Estimated by a model fitted to DFT

ML-predicted r2SCAN+rVV10 gives a NbP(101)/In4Sn3O12(001) stack (remark: this method failed a lab check: work of separation) an interface separation energy of 2.2 J/m². ML-predicted r2SCAN+rVV10 predicts that a Nd2O2Se(0001)/RuAl2(001) stack has an interface separation energy of 1.3 J/m². ML-predicted r2SCAN+rVV10 predicts that P21/c Co2Al9(101) on R-3m Y2C(0001) has an interface separation energy of 2.6 J/m². ML-predicted r2SCAN+rVV10 predicts that Fm-3m Co(100) on I222 Ag2BaSnS4(001) (remark: this method failed a lab check: work of separation) has an interface separation energy of 2.1 J/m². ML-predicted r2SCAN+rVV10 gives an AuSn(10-10)/Nb3B2(110) stack an interface separation energy of 3.1 J/m². ML-predicted r2SCAN+rVV10 predicts that I4/mcm Hf2Si(211) on P63/mmc ZrNi3(10-11) has an interface separation energy of 4.5 J/m². ML-predicted r2SCAN+rVV10 predicts that I41md TaAs(103) on Fm-3m Fe3Al(111) has an interface separation energy of 2.8 J/m². ML-predicted r2SCAN+rVV10 gives I-42d ZnSiAs2(110) on Pnma Sb2S3(100) an interface separation energy of 0.4 J/m². ML-predicted r2SCAN+rVV10 gives a V3Sn(111)/CaMg2N2(0001) stack (remark: this method failed a lab check: work of separation) an interface separation energy of 2.5 J/m². ML-predicted r2SCAN+rVV10 predicts that a WC(11-20)/SrP(10-10) stack (remark: this method failed a lab check: work of separation) has an interface separation energy of 2.2 J/m². ML-predicted r2SCAN+rVV10 predicts that Sb(0001) on HfGeO4(112) (scheelite structure) (remark: this method failed a lab check: a work of adhesion's change between two substrates) has a work of interfacial separation per unit area of 0.4 J/m². ML-predicted r2SCAN+rVV10 gives a CuS2(110)/LaS(100) stack an interface separation energy of 2.6 J/m². ML-predicted r2SCAN+rVV10 predicts that a TiIr3(100)/ZnSnP2(110) stack (remark: this method failed a lab check: work of separation) has an interface separation energy of 3.7 J/m². ML-predicted r2SCAN+rVV10 predicts that a V6C5(0001)/YRh2(111) stack has an interface separation energy of 4.2 J/m². ML-predicted r2SCAN+rVV10 predicts that Pm-3m ScRh3(100) on R-3c Zr3O(10-11) has an interface separation energy of 4.9 J/m². ML-predicted r2SCAN+rVV10 predicts that a TmIn3(110)/LaRh2(110) stack has an interface separation energy of 3.1 J/m². ML-predicted r2SCAN+rVV10 predicts that I41/amd ScPO4(100) on Fm-3m ThO2(111) has an interface separation energy of 1 J/m². ML-predicted r2SCAN+rVV10 predicts that a Ti(10-10)/InGaSb2(001) [zincblende (100)] stack (remark: this method failed a lab check: work of separation) has an interface separation energy of 3.3 J/m². ML-predicted r2SCAN+rVV10 predicts that P-6m2 WC(11-20) on I-42d CuInSe2(103) (remark: this method failed a lab check: work of separation) has an interface separation energy of 2.4 J/m². ML-predicted r2SCAN+rVV10 gives an IrO2(101)/YZn(100) stack an interface separation energy of 6 J/m². ML-predicted r2SCAN+rVV10 gives a Zr5Si3(10-10)/KLuS2(10-14) stack (remark: this method failed a lab check: work of separation) an interface separation energy of 1.3 J/m². ML-predicted r2SCAN+rVV10 gives a HfMo2(110)/Ba2ZnBi2(011) stack (remark: this method failed a lab check: work of separation) an interface separation energy of 2 J/m². ML-predicted r2SCAN+rVV10 predicts that a Cr(100)/W2C(101) stack has an interface separation energy of 4.9 J/m². ML-predicted r2SCAN+rVV10 gives a ThRh3(110)/cubic C(110) stack (remark: this method failed a lab check: work of separation) an interface separation energy of 4.7 J/m².